Surrogate-model predictions

Formula & Method & Remark & Separation work [J m⁻²] \\
\hline
Im-3m K(110) on P42/mmc PtS(112) & ML-estimated r2SCAN+rVV10 & this method failed a lab check: work of separation & 1.46 \\
tetragonal CoSn2(110)/cubic InSb(111)A interface & ML-estimated r2SCAN+rVV10 & this method failed a lab check: work of separation & 1.51 \\
orthorhombic NiB(010)/cubic Sr3BiN(100) interface & ML-estimated r2SCAN+rVV10 & this method failed a lab check: work of separation & 1.13 \\
trigonal TiSe2(0001)/hexagonal Nb2AlC(0001) interface & ML-estimated r2SCAN+rVV10 & - & 2.67 \\
cubic La(100)/hexagonal WN(10-12) interface & ML-estimated r2SCAN+rVV10 & - & 3.39 \\
P4/mmm CoPt(100) on Fm-3m Cu(111) & ML-estimated r2SCAN+rVV10 & - & 3.65 \\
Pm-3m YB6(111) on I41/amd Sn(110) & ML-estimated r2SCAN+rVV10 & - & 1 \\
W(110) (Im-3m)/rhombohedral BiI3(01-12) interface & ML-estimated r2SCAN+rVV10 & this method failed a lab check: work of separation & 1.77 \\